ML estimates for real and hypothetical materials.

| Formula | Space group | Case | Theory | Remark | Result |
|---|---|---|---|---|---|
| interface between V3Ir and c-BN(001) | - | - | ML-r2SCAN with HSE06 band edges | this method failed a lab check | n-type Schottky barrier height 3.4 eV |
| HfNb2Al3Ir4Pt2 (001) surface | I-4m2 | - | ML-r2SCAN | - | E_surf 2.1 J/m^2 |
| amorphous Ga4Sb92S4 | - | - | ML-r2SCAN+rVV10 | a learned potential made the glass | modulus of elasticity in tension 32 GPa |
| Na2Ni3F8 | I4_1 | - | ML-r2SCAN+U | - | mh* 14 m_e |
| junction between BaGe0.5Hf0.5O3 and Ca0.5Pb0.5Sn0.5Ti0.5O3 (substrate: KTaO3(001)) | - | - | an ML model of a dielectric-dependent hybrid with spin–orbit coupling | this method failed a lab check | conduction band step from the first layer to the second layer -1.7 eV |
| SrMg3SiN4 | I41/a | interstitial Ni, in the growth that favours it most | ML-r2SCAN with HSE06 band edges | further charges may be stable | energy of defect formation with the Fermi level at the gap centre 2.7 eV |
| TbAl2Rh2 (11-20) surface | P-3m1 | - | ML-r2SCAN+rVV10 | - | WF 4.1 eV |
| Zr2MnGe3 | Pmm2 | - | ML-r2SCAN | - | unscreened plasma frequency 2.8 eV |
| barium hexafluorohafnate | Fd-3m | - | ML-r2SCAN | - | shear modulus of elasticity 16 GPa |
| YTi4Al2Hg2Mo2N5 | P-6m2 | - | ML-r2SCAN, quasi-harmonic to first order | - | αV/3 at 300 K (r2SCAN) 8 ppm/°C |
| OsVTe3 | P2_1/m | - | ML-r2SCAN+rVV10 | - | enthalpy of formation -0.2 eV/atom |
| Co11Pt20Cu4Ge4Ga3 (110) surface | Cmmm | - | ML-RPBE | - | S adsorption energy (RPBE) -1.2 eV |